Machine-learning estimates, not calculations

| compound | system | method | binding energy for Be_Hf(0) + Sr_Hf(-1) → Be_Hf–Sr_Hf(-1) [eV] |
|---|---|---|---|
| monoclinic HfO2 | strontium atom occupying a hafnium site beside substitutional beryllium on the hafnium sublattice | surrogate HSE06 | 2.15 |